Rough figures, taken from calculations and perturbed at random

Sn on the Ga sublattice in the first coordination shell of Be on the Ga sublattice in wurtzite GaN was studied in approximate HSE06, where its binding energy (positive if they attract) (Fermi level at the valence band's top) equals 0.03 eV. Within approximate HSE06, C on O's site next to Sc on Hf's site in HfZrO4 (Pc) (an ordered alloy) (remark: the host may rearrange around C_O–Sc_Hf(+5); C_O–Sc_Hf(+5) may not be converged; the host may rearrange around C_O(+6); C_O(+6) may not be converged) is found to have an energy lowering upon pairing, C_O(+6) + Sc_Hf(-1) → C_O–Sc_Hf(+5) of 1.18 eV. A complex of In in place of one Hf atom and interstitial Cu in monoclinic HfO2 (P21/c) was studied in approximate HSE06, where its ε(+2/+1) − E_V equals 1.11 eV. N on the O sublattice adjacent to Ti at a site normally held by Ga in beta-Ga2O3 (C2/m) was studied in approximate HSE06, where its complex binding energy for total charge 0 equals 0.28 eV. Within approximate HSE06, the 1NN complex of one Mg atom in place of a host Ga atom with Ga substituting for As in zinc-blende GaAs is found to have a binding energy (positive if they attract) (Ga_As(-1) + Mg_Ga(-1) → Ga_As–Mg_Ga(-2)) of -0.23 eV. The Cl_O substitutional defect paired with Mg occupying one Zr site at nearest-neighbour distance in monoclinic ZrO2 was studied in approximate HSE06, where its binding energy, neutral complex from neutral partners equals 4.88 eV. Within approximate HSE06, one Ga atom in place of a host Si atom in the first coordination shell of a single F atom replacing C in 4H-SiC is found to have a complex binding energy for total charge +2 of 2.35 eV. A complex of C on the B site and C in place of one B atom in bulk hexagonal BN was studied in approximate HSE06, where its ε(0/-1) referenced to the valence band edge equals 4.83 eV.